Q: What does ML-r²SCAN+U give for Na6NiF8 (Fm-3m)?
A: The estimated energy band gap is 5.33 eV.

Task: estimate the ML-r²SCAN+rVV10 result for CdNa4P2 (R-3).
Answer: G-modulus 15.0 GPa

Q: What does ML-DFT (r2SCAN) give for the amorphous SiO2/HfO2 interface modified by an oxide layer of 75 at.% Th and 25 at.% Pb on a cation basis (remark: a learned potential made the glass; this method failed a lab check; the HfO2 is largely crystalline)?
A: The threshold voltage shift is -0.498 V.

Task: estimate the ML-r²SCAN with HSE06's shift result for gallium-antimony-tellurium-selenium glass (11 at.% Ga, 30 at.% Sb, 31 at.% Te and 28 at.% Se) (remark: a learned potential made the glass; this method failed a lab check).
Answer: estimated Tauc optical gap 0.96 eV